1. tetragonal ScPd5Zn4(111) (P4/mmm): ML-r2SCAN electron work function 4.26 eV
2. TiSnGe2Se6 (R3), Ti migration by the interstitial mechanism, charge: 1, path: the easiest: ML-HSE06 on a learned potential's paths migration barrier E_m 1.20 eV
3. Sc in Pt at 500 K: ML-r2SCAN free energy of grain boundary segregation -0.18 eV
4. rhombohedral Sr2Ag7In12 (R3m): ML-r2SCAN estimated VBM–CBM gap 0.00 eV
5. Be2CdZnO4 (Pmn21): ML-r2SCAN shear elastic modulus 68 GPa
6. crystalline Nb3Ti gate electrode on amorphous HfO2: ML-r2SCAN (remark: a learned potential made the glass; this method failed a lab check) eWF 3.73 eV
7. orthorhombic RbCuCdSe2 (Cmme): ML-r2SCAN+rVV10 conduction-band effective mass 0.35 mₑ
8. monoclinic VCuSi (C2/c), neutral vacancy on the Cu sublattice (v(Cu)), Cu-rich conditions: ML-r2SCAN formation energy E_f 0.92 eV
9. hexagonal La3RhIn5 (P-62m), single In ↔ Rh site swap, charge: 0: ML-r2SCAN E_f (close antisite pair) 0.58 eV
10. Fddd BaAu2P4(001) on P21/m ZrSe3(001): ML-r2SCAN+rVV10 (remark: this method failed a lab check) work of separation per unit area 0.40 J/m^2
11. Cd2SnF6 (C2/m): ML-r2SCAN+rVV10 effective mass (holes) 1.59 mₑ
12. trigonal TiSnBO3N(10-11) (P3), from the bulk band edges: ML-r2SCAN+U IP 5.59 eV
13. triclinic Fr3Cs4Nb2I7Br14 (P-1): ML-r2SCAN+rVV10 enthalpy of formation -1.34 eV per atom
14. crystalline CrNbN2 gate electrode on amorphous Al2O3: ML-r2SCAN (remark: a learned potential made the glass; this method failed a lab check) eWF 3.64 eV
15. monoclinic CaB2S4 (Cc): ML-HSE06 estimated VBM–CBM gap 3.71 eV
16. tetragonal TiVTe2 (P4/mmm), neutral vacancy on the Ti sublattice (v(Ti)), Ti-rich conditions: ML-r2SCAN formation energy E_f 0.57 eV
17. SiO2/HfO2 (amorphous, oxide dipole layer with Ta/Yb = 75/25): ML-r2SCAN (remark: a learned potential made the glass; this method failed a lab check; the HfO2 is largely crystalline) change in threshold voltage -0.117 V
18. Ga0.625In0.375As/In0.4375Al0.3125Ga0.25As heterostructure (substrate: AlAs0.8125P0.1875(001)): ML-HSE06+SOC (remark: this method failed a lab check) valence band step from In0.4375Al0.3125Ga0.25As to In0.375Ga0.625As 0.17 eV
19. crystalline Ir3Ni on amorphous ZrO2: ML-r2SCAN (remark: a learned potential made the glass; this method failed a lab check) eWF 4.89 eV
20. SrS3Mg2 (P6/mmm): ML-PBEsol enthalpy of formation -1.64 eV per atom
21. Rh2Si on F-terminated diamond(001): ML-r2SCAN interfacial energy σ -2.38 J/m^2
22. Pd2Ga deposited on In2AsP(001): ML-r2SCAN interfacial energy σ 0.74 J/m^2
23. orthorhombic Hf2Al2Ga2Co3 (Amm2): ML-r2SCAN estimated VBM–CBM gap 0.00 eV
24. trigonal ordered SrZnSbI0.5Br0.5 (P3m1): ML-HSE06 estimated VBM–CBM gap 1.03 eV